Surrogate-model predictions

| compound | theory | interface separation energy [J m-2] |
|---|---|---|
| LiH (100)/CuBS2 (110) junction | ML-predicted r2SCAN+rVV10 | 0.38 |